{"formula": "non-crystalline 57.3SrO–17La2O3–25.7SiO2 (mol%)", "xc": "ML-r2SCAN", "remark": "a learned potential made the glass", "formation energy per atom (ΔE_f) [eV atom⁻¹]": -3.27}
{"formula": "non-crystalline Si0.37Al0.35Y0.28O1.538N0.098", "xc": "ML-r2SCAN", "remark": "a learned potential made the glass", "formation energy per atom (ΔE_f) [eV atom⁻¹]": -3.12}
{"formula": "amorphous Si41Ga17Te31Se11", "xc": "ML-r2SCAN+D3", "remark": "a learned potential made the glass", "formation energy per atom (ΔE_f) [eV atom⁻¹]": -0.12}
{"formula": "non-crystalline 76.5SiO2–23.5La2O3 (mol%)", "xc": "ML-r2SCAN", "remark": "a learned potential made the glass", "formation energy per atom (ΔE_f) [eV atom⁻¹]": -3.25}
{"formula": "amorphous As48Ti25Mg23La4 oxynitride with 40% N", "xc": "ML-r2SCAN", "remark": "a learned potential made the glass", "formation energy per atom (ΔE_f) [eV atom⁻¹]": -1.80}
{"formula": "non-crystalline Si0.83Ta0.17O1.569N0.344", "xc": "ML-r2SCAN", "remark": "a learned potential made the glass", "formation energy per atom (ΔE_f) [eV atom⁻¹]": -2.50}
{"formula": "non-crystalline As11Ge11Te6S62Se10", "xc": "ML-r2SCAN+D3", "remark": "a learned potential made the glass", "formation energy per atom (ΔE_f) [eV atom⁻¹]": -0.07}
{"formula": "non-crystalline 45.3Sc2O3–43.8SiO2–10.9La2O3 (mol%)", "xc": "ML-r2SCAN", "remark": "a learned potential made the glass", "formation energy per atom (ΔE_f) [eV atom⁻¹]": -3.46}
{"formula": "non-crystalline 56TiO2–44TeO2 (mol%)", "xc": "ML-r2SCAN", "remark": "a learned potential made the glass", "formation energy per atom (ΔE_f) [eV atom⁻¹]": -2.15}
{"formula": "amorphous Al37Sr35Ge28 oxide", "xc": "ML-r2SCAN", "remark": "a learned potential made the glass", "formation energy per atom (ΔE_f) [eV atom⁻¹]": -2.89}
{"formula": "non-crystalline Ti0.55Si0.45O1.021N0.653", "xc": "ML-r2SCAN", "remark": "a learned potential made the glass", "formation energy per atom (ΔE_f) [eV atom⁻¹]": -2.15}
{"formula": "non-crystalline Ag22Si12Se66", "xc": "ML-r2SCAN+D3", "remark": "a learned potential made the glass", "formation energy per atom (ΔE_f) [eV atom⁻¹]": -0.33}
{"formula": "non-crystalline Al0.92Mg0.08O1.193N0.178", "xc": "ML-r2SCAN", "remark": "a learned potential made the glass", "formation energy per atom (ΔE_f) [eV atom⁻¹]": -2.81}
{"formula": "non-crystalline 45.8Ta2O5–47.3SiO2–6.9Y2O3 (mol%)", "xc": "ML-r2SCAN", "remark": "a learned potential made the glass", "formation energy per atom (ΔE_f) [eV atom⁻¹]": -3.00}
{"formula": "non-crystalline Ge31As11S58", "xc": "ML-r2SCAN+D3", "remark": "a learned potential made the glass", "formation energy per atom (ΔE_f) [eV atom⁻¹]": -0.21}
{"formula": "amorphous As65V21Ti14 oxynitride with 23% N", "xc": "ML-r2SCAN", "remark": "a learned potential made the glass", "formation energy per atom (ΔE_f) [eV atom⁻¹]": -1.78}
{"formula": "non-crystalline Ge40As12Si7Se26S15", "xc": "ML-r2SCAN+D3", "remark": "a learned potential made the glass", "formation energy per atom (ΔE_f) [eV atom⁻¹]": -0.11}
{"formula": "non-crystalline As20Ga5Te57Se18", "xc": "ML-r2SCAN+D3", "remark": "a learned potential made the glass", "formation energy per atom (ΔE_f) [eV atom⁻¹]": 0.03}
{"formula": "amorphous Si92La8 oxynitride with 22% N", "xc": "ML-r2SCAN", "remark": "a learned potential made the glass", "formation energy per atom (ΔE_f) [eV atom⁻¹]": -2.49}
{"formula": "non-crystalline Ge38As21Se27S14", "xc": "ML-r2SCAN+D3", "remark": "a learned potential made the glass", "formation energy per atom (ΔE_f) [eV atom⁻¹]": -0.07}
{"formula": "amorphous La45Sc41Ta14 oxynitride with 21% N", "xc": "ML-r2SCAN", "remark": "a learned potential made the glass", "formation energy per atom (ΔE_f) [eV atom⁻¹]": -2.94}
{"formula": "non-crystalline Ge11Se89", "xc": "ML-r2SCAN+D3", "remark": "a learned potential made the glass", "formation energy per atom (ΔE_f) [eV atom⁻¹]": 0.00}
{"formula": "amorphous Mg91Cu9 oxide", "xc": "ML-r2SCAN", "remark": "a learned potential made the glass", "formation energy per atom (ΔE_f) [eV atom⁻¹]": -2.58}
{"formula": "amorphous La68As32 oxynitride with 27% N", "xc": "ML-r2SCAN", "remark": "a learned potential made the glass", "formation energy per atom (ΔE_f) [eV atom⁻¹]": -2.57}
{"formula": "amorphous Sb75Sc25 oxide", "xc": "ML-r2SCAN", "remark": "a learned potential made the glass", "formation energy per atom (ΔE_f) [eV atom⁻¹]": -2.16}
{"formula": "non-crystalline 86SiO2–14TiO2 (mol%)", "xc": "ML-r2SCAN", "remark": "a learned potential made the glass", "formation energy per atom (ΔE_f) [eV atom⁻¹]": -2.94}
{"formula": "amorphous Ge12Si24S40Se24", "xc": "ML-r2SCAN+D3", "remark": "a learned potential made the glass", "formation energy per atom (ΔE_f) [eV atom⁻¹]": -0.43}
{"formula": "non-crystalline 54.2SiO2–32.8MgO–13Sc2O3 (mol%)", "xc": "ML-r2SCAN", "remark": "a learned potential made the glass", "formation energy per atom (ΔE_f) [eV atom⁻¹]": -3.10}
{"formula": "non-crystalline Ge36Si7Te37Se20", "xc": "ML-r2SCAN+D3", "remark": "a learned potential made the glass", "formation energy per atom (ΔE_f) [eV atom⁻¹]": -0.03}
{"formula": "amorphous Ga18S82", "xc": "ML-r2SCAN+D3", "remark": "a learned potential made the glass", "formation energy per atom (ΔE_f) [eV atom⁻¹]": -0.19}
{"formula": "non-crystalline Ga3Ge4Sb2Te91", "xc": "ML-r2SCAN+D3", "remark": "a learned potential made the glass", "formation energy per atom (ΔE_f) [eV atom⁻¹]": 0.08}
{"formula": "non-crystalline As11Si18S71", "xc": "ML-r2SCAN+D3", "remark": "a learned potential made the glass", "formation energy per atom (ΔE_f) [eV atom⁻¹]": -0.35}